Rough figures, taken from calculations and perturbed at random

When a complex of substitutional silicon on the hafnium sublattice and tungsten replacing a hafnium atom in monoclinic HfO2 is calculated with approximate HSE06 (remark: some electrons of Si_Hf(-2) may be the host's own), the pair binding energy (Si_Hf(-2) + W_Hf(-1) + e⁻ → Si_Hf–W_Hf(-4)) is -0.55 eV.